Surrogate-model predictions

We ran surrogate r2SCAN on V(O)-mediated Te(O) diffusion in bixbyite Y2O3 in Ia-3, No. 206 (neutral) and found that its migration barrier is 3.01 eV.
When Cr migration by the interstitial mechanism in BeO in P63mc (wurtzite, charge +2) is calculated with ML-HSE06, the migration barrier is 1.65 eV.
We ran ML-estimated HSE06 on Nb migration by the interstitial mechanism in MoS2 in P63/mmc (bulk 2H, charge +1) and found that its migration barrier is 1.41 eV.
When B migration by the interstitial mechanism in CdTe in F-43m (zinc-blende, charge -1) is calculated with ML-predicted HSE06, the migration barrier is 0.88 eV.
When H diffusing interstitially in anatase TiO2 in I41/amd, No. 141 (-1 charge state) is calculated with estimated HSE06, the migration barrier is 0.74 eV.
When Si migration by the vacancy mechanism in GaSb in F-43m (zinc-blende, on Ga's site, paired with a vacancy of Ga, charge +2) is calculated with estimated HSE06, the migration barrier is 2.04 eV.
We ran ML-predicted HSE06 on Pt diffusing interstitially in rutile GeO2 in P42/mnm, No. 136 (neutral) and found that its migration barrier is 0.69 eV.
When As diffusing interstitially in β-Ga2O3 in C2/m, No. 12 (+1 charge state) is calculated with estimated r2SCAN, the migration barrier is 0.42 eV.
When Zr migration by the vacancy mechanism in TiC in Fm-3m (rock-salt, on Ti's site, paired with a vacancy of Ti) is calculated with ML-predicted r2SCAN, the migration barrier is 5.14 eV.
When Ge diffusing interstitially in fluorite-type CaF2 in Fm-3m, No. 225 (-2 charge state) is calculated with surrogate HSE06, the migration barrier is 0.97 eV.
When S migration by the interstitial mechanism in Si2N2O in Cmc21 (orthorhombic, charge +2) is calculated with ML-predicted r2SCAN, the migration barrier is 0.9 eV.
When N migration by the interstitial mechanism in ZrO2 in P21/c (monoclinic, charge -1) is calculated with estimated r2SCAN, the migration barrier is 1.96 eV.
When Au migration by the vacancy mechanism in Rh in Fm-3m (fcc, on Rh's site, paired with a vacancy of Rh) is calculated with ML-estimated r2SCAN, the migration barrier is 1.78 eV.
When Ni diffusing interstitially in 3C-SiC in F-43m, No. 216 (+2 charge state) is calculated with ML-r2SCAN, the migration barrier is 2.84 eV.
We ran ML-predicted r2SCAN on Nb migration by the interstitial mechanism in WSe2 in P63/mmc (bulk 2H, charge 0) and found that its migration barrier is 1.67 eV.
We ran ML-predicted r2SCAN on Na diffusing interstitially in rock-salt MgO in Fm-3m, No. 225 (+1 charge state) and found that its migration barrier is 1.07 eV.